Machine-learning estimates, not calculations

Compound & Symmetry & System & Theory & Result \\
\hline
o-HfO$_{2}$ & Pca2$_{1}$, No. 29 & Mg$_{\mathrm{Hf}}$–B$_{\mathrm{Hf}}$ center & surrogate HSE & E$_{b}$ (B$_{\mathrm{Hf}}^{0}$ + Mg$_{\mathrm{Hf}}^{+1}$ -> (B$_{\mathrm{Hf}}$-Mg$_{\mathrm{Hf}}$)$^{+1}$, positive if bound) 1.68 eV \\
wurtzite GaN & P63mc & Ge on Ga's site next to Hf on Ga's site & ML-HSE & E$_{b}$ (Ge$_{\mathrm{Ga}}^{+1}$ + Hf$_{\mathrm{Ga}}^{+1}$ -> (Ge$_{\mathrm{Ga}}$-Hf$_{\mathrm{Ga}}$)$^{+2}$, positive if bound) -0.44 eV \\
hexagonal BN & - & Sb$_{\mathrm{B}}$–Cd$_{\mathrm{B}}$ center & ML-HSE & E$_{b}$ (Cd$_{\mathrm{B}}^{0}$ + Sb$_{\mathrm{B}}^{+2}$ -> (Cd$_{\mathrm{B}}$-Sb$_{\mathrm{B}}$)$^{+2}$, positive if bound) 0.63 eV \\
3C-SiC & F$\bar{4}$3m, No. 216 & V$_{\mathrm{C}}$–Sn$_{\mathrm{Si}}$ center & ML-estimated HSE & E$_{b}$ (Sn$_{\mathrm{Si}}^{0}$ + V$_{\mathrm{C}}^{+2}$ -> (Sn$_{\mathrm{Si}}$-V$_{\mathrm{C}}$)$^{+2}$, positive if bound) 1.22 eV \\
2H-WS$_{2}$ & - & Cu$_{\mathrm{i}}$–Se$_{\mathrm{S}}$ center & surrogate HSE & E$_{b}$ (Se$_{\mathrm{S}}^{0}$ + Cu$_{\mathrm{i}}^{+1}$ -> (Se$_{\mathrm{S}}$-Cu$_{\mathrm{i}}$)$^{+1}$, positive if bound) 0 eV \\
wurtzite AlN & P6$_{3}$mc, No. 186 & N$_{\mathrm{i}}$–H$_{\mathrm{i}}$ center & ML-predicted HSE & E$_{b}$ (H$_{\mathrm{i}}^{+1}$ + N$_{\mathrm{i}}^{+1}$ -> (H$_{\mathrm{i}}$-N$_{\mathrm{i}}$)$^{+2}$, positive if bound) -0.21 eV \\
fluorite CaF$_{2}$ & - & Mg$_{\mathrm{Ca}}$–As$_{\mathrm{F}}$ center & surrogate HSE & E$_{b}$ (As$_{\mathrm{F}}^{+2}$ + Mg$_{\mathrm{Ca}}^{0}$ -> (As$_{\mathrm{F}}$-Mg$_{\mathrm{Ca}}$)$^{+2}$, positive if bound) 1.18 eV \\
low quartz (SiO$_{2}$) & - & Li$_{\mathrm{i}}$–C$_{\mathrm{Si}}$ center & surrogate HSE & E$_{b}$ (E$_{F}$ at midgap, positive if bound) 0.23 eV \\
tetragonal SrTiO$_{3}$ & I4/mcm, No. 140 & Li$_{\mathrm{Sr}}$–Fe$_{\mathrm{Ti}}$ center & surrogate HSE & E$_{b}$ (Fe$_{\mathrm{Ti}}^{+1}$ + Li$_{\mathrm{Sr}}^{-1}$ -> (Fe$_{\mathrm{Ti}}$-Li$_{\mathrm{Sr}}$)$^{0}$, positive if bound) 0.11 eV \\
diamond cubic Si & Fd$\bar{3}$m, No. 227 & Na$_{\mathrm{i}}$–Mn$_{\mathrm{i}}$ center & estimated HSE & E$_{b}$ (E$_{F}$ at the CBM, positive if bound) 0.35 eV \\
bixbyite In2O3 & Ia-3 & Mn on In's site next to Si on In's site & ML-HSE & E$_{b}$ (Mn$_{\mathrm{In}}^{+2}$ + Si$_{\mathrm{In}}^{+1}$ -> (Mn$_{\mathrm{In}}$-Si$_{\mathrm{In}}$)$^{+3}$, positive if bound) -0.06 eV \\
zinc-blende Si$_{0.5}$Ge$_{0.5}$ & F$\bar{4}$3m, No. 216 & H$_{\mathrm{Ge}}$–F$_{\mathrm{Ge}}$ center, compositionally ordered alloy & ML-HSE & E$_{b}$ (F$_{\mathrm{Ge}}^{0}$ + H$_{\mathrm{Ge}}^{-1}$ -> (F$_{\mathrm{Ge}}$-H$_{\mathrm{Ge}}$)$^{-1}$, positive if bound) 0.96 eV \\
α-Al$_{2}$O$_{3}$ & - & Zn$_{\mathrm{Al}}$–Fe$_{\mathrm{Al}}$ center & surrogate HSE & E$_{b}$ (Fe$_{\mathrm{Al}}^{+1}$ + Zn$_{\mathrm{Al}}^{0}$ -> (Fe$_{\mathrm{Al}}$-Zn$_{\mathrm{Al}}$)$^{+1}$, positive if bound) 0.63 eV \\
ZB InP & - & Mn$_{\mathrm{i}}$–Cl$_{\mathrm{P}}$ center & estimated HSE & E$_{b}$ (Cl$_{\mathrm{P}}^{0}$ + Mn$_{\mathrm{i}}^{0}$ -> (Cl$_{\mathrm{P}}$-Mn$_{\mathrm{i}}$)$^{0}$, positive if bound) 0.58 eV \\
molybdenite (MoS$_{2}$) & P6$_{3}$/mmc, No. 194 & Ta$_{\mathrm{Mo}}$–Al$_{\mathrm{Mo}}$ center & ML-estimated HSE & E$_{b}$ (Al$_{\mathrm{Mo}}^{-1}$ + Ta$_{\mathrm{Mo}}^{-1}$ + h⁺ -> (Al$_{\mathrm{Mo}}$-Ta$_{\mathrm{Mo}}$)$^{-1}$, positive if bound) -0.12 eV \\
rutile SnO2 & P42/mnm & Sr on Sn's site next to interstitial Fe & estimated HSE & E$_{b}$ (neutral defects, positive if bound) 4.85 eV \\
monoclinic InGaZnO$_{4}$ & P2/m, No. 10 & W$_{\mathrm{In}}$–Ge$_{\mathrm{Zn}}$ center, compositionally ordered alloy & ML-estimated HSE & E$_{b}$ (Ge$_{\mathrm{Zn}}^{+2}$ + W$_{\mathrm{In}}^{+1}$ + e⁻ -> (Ge$_{\mathrm{Zn}}$-W$_{\mathrm{In}}$)$^{+2}$, positive if bound) -0.51 eV \\
rhombohedral LaAlO$_{3}$ & - & Cu$_{\mathrm{i}}$–Mg$_{\mathrm{Al}}$ center & estimated HSE & E$_{b}$ (E$_{F}$ at midgap, positive if bound) 0.38 eV \\
zinc-blende ZnSe & F-43m & B on Zn's site next to In on Zn's site & estimated HSE & E$_{b}$ (B$_{\mathrm{Zn}}^{-1}$ + In$_{\mathrm{Zn}}^{+1}$ -> (B$_{\mathrm{Zn}}$-In$_{\mathrm{Zn}}$)$^{0}$, positive if bound) 0.57 eV \\
tetragonal GeO$_{2}$ & - & Ta$_{\mathrm{Ge}}$–Sb$_{\mathrm{Ge}}$ center & estimated HSE & E$_{b}$ (neutral defects, positive if bound) -0.22 eV \\
beta-Si3N4 & P63/m & Se on N's site next to interstitial K & ML-estimated HSE & E$_{b}$ (neutral defects, positive if bound) 2.54 eV \\
zinc-blende GaSb & - & Ti$_{\mathrm{Ga}}$–F$_{\mathrm{Sb}}$ center & surrogate HSE & E$_{b}$ (F$_{\mathrm{Sb}}^{0}$ + Ti$_{\mathrm{Ga}}^{+1}$ -> (F$_{\mathrm{Sb}}$-Ti$_{\mathrm{Ga}}$)$^{+1}$, positive if bound) 0.61 eV \\
zinc-blende GaAs & - & Fe$_{\mathrm{i}}$–B$_{\mathrm{Ga}}$ center & ML-HSE & E$_{b}$ (neutral defects, positive if bound) 0.12 eV \\
cubic Sc$_{2}$O$_{3}$ & - & K$_{\mathrm{i}}$–As$_{\mathrm{O}}$ center & surrogate HSE & E$_{b}$ (As$_{\mathrm{O}}^{+1}$ + K$_{\mathrm{i}}^{+1}$ -> (As$_{\mathrm{O}}$-K$_{\mathrm{i}}$)$^{+2}$, positive if bound) 0.11 eV \\